a film of cubic FeRh(110) on tetragonal BaTiO$_{3}$(110) was studied in ML-r2SCAN+rVV10 (remark: this method failed a lab check), where its ideal work of separation equals 1.56 J/m2.
Vacancy-mediated nickel self-diffusion in hexagonal Ni$_{2}$AsTe$_{2}$ (P6$_{3}$/mmc) (path: the easiest) was studied in ML-r2SCAN+rVV10 on a learned potential's paths, where its diffusion barrier equals 1.68 eV.
Al(110)/BiOBr monolayer was studied in ML-r2SCAN+rVV10 with HSE06 band edges (remark: this method failed a lab check), where its electron barrier height equals -0.51 eV.
Within ML-HSE06 with spin–orbit coupling, the junction between In$_{0.0625}$Al$_{0.5}$Ga$_{0.4375}$As and Si$_{0.15625}$Ge$_{0.84375}$ on Si(001) (remark: this method failed a lab check) is found to have a CBO (Si$_{0.15625}$Ge$_{0.84375}$ − In$_{0.0625}$Al$_{0.5}$Ga$_{0.4375}$As) of -0.07 eV.